Estimated by a model fitted to DFT

Y5Ge3 (0001)/VTc (111)
functional: estimated r2SCAN+rVV10
work per unit area to separate the interface into two free surfaces: 3.3 J m⁻²

P21/m TaSe3(10-1) on P-3m1 PdTe2(0001)
functional: estimated r2SCAN+rVV10
work per unit area to separate the interface into two free surfaces: 0.3 J m⁻²

BaAg2 (011)/CaTi2O4 (021)
functional: estimated r2SCAN+rVV10
work per unit area to separate the interface into two free surfaces: 1.8 J m⁻²

Tb (10-10)/Al (111)
functional: estimated r2SCAN+rVV10
work per unit area to separate the interface into two free surfaces: 2.5 J m⁻²

Zr3AlN (001)/Ho (10-11)
functional: estimated r2SCAN+rVV10
work per unit area to separate the interface into two free surfaces: 2.7 J m⁻²

β-W (110)/Mo3Ge (110)
functional: estimated r2SCAN+rVV10
work per unit area to separate the interface into two free surfaces: 6.9 J m⁻²

W2C (010)/AgScSe2 (10-12)
functional: estimated r2SCAN+rVV10
remark: this method failed a lab check: work of separation
work per unit area to separate the interface into two free surfaces: 2.3 J m⁻²

Fm-3m Pt(100) on Im-3m Nb(100)
functional: estimated r2SCAN+rVV10
work per unit area to separate the interface into two free surfaces: 5.6 J m⁻²